Machine-learning estimates for materials that may not exist

With ML-r2SCAN shifted to the HSE06 gap, we obtain for the potassium strontium palladium fluoride K₄Sr₃PdF₁₆ [C2/c] a zero-frequency electronic birefringence Δn(0) of 0.115.
Calculations on the Ru-Ir-Ni-Pt compound RuIrNiPt [P4mm] with ML-r2SCAN yield a σ_abs/V for a small spherical nanoparticle in water at λ = 400–700 nm of 7.61 μm²/μm³.
Calculations on SrLa₂ZnSe₂F₆ [P2₁] (T = 300 K) with ML-r2SCAN yield a LTC along the c-axis of 1.45 W m⁻¹ K⁻¹.
Calculations on the francium iron telluride FrFe₄Te₄ [Cmmm] with ML-r2SCAN yield a crystallographic density Dx of 6.04 g/cm³.